Estimates, from a fitted model

Columns: ML-estimated lattice constant c [Å]; ML-estimated thermal conductivity λ [W/(cm K)]; ML-estimated formation enthalpy [eV/atom]; ML-estimated Debye temperature [K]; ML-estimated volume per atom [Å³]
TbRhCd (P-62m), 4.121 0.189 -0.63 212 21
Ce0.3Y2.7Co0.5SiS7 (P6_3), 6.45 0.0121 -1.9 325 21
CeGaSi (I4_1md), 13.72 0.0311 -0.71 374 22
Te4CO (I4_1md), 9.62 0.0113 -0.03 147 27
LiNb0.9Ta0.1O3 (R3c), 14.76 0.0366 -2.8 520 10.6
BeZnSi1.75Ge0.25As4 (I-4), 11.02 0.167 -0.25 398 20
TmCdGe (P63/mmc), 5.34 0.063 -0.59 262 22
Yb2Pb3I (P63/mmc), 11.07 0.108 -0.75 129 31
La5Co3 (I4/mcm), 8.75 0.0129 -0.10 152 26
Gd0.04Bi0.96FeO3 (R3c), 12.74 0.0341 -1.5 313 12.6
GdSi2Os2 (I4/mmm), 9.38 0.221 -0.70 318 16.7
Mn0.85Co0.15PSe3 (R-3), 20.68 0.0488 -0.48 196 24
Ti6Si2O (P-62m), 3.565 0.157 -1.1 512 14.4
SmVSi3 (P6_3/mmc), 6.48 0.0464 -0.63 494 16.7
Li8NF5 (I41/a), 10.34 0.0276 -2.4 668 9.3
TiFeBi0.63Eu0.37CaO6 (P4mm), 9.97 0.0209 -2.7 446 11.9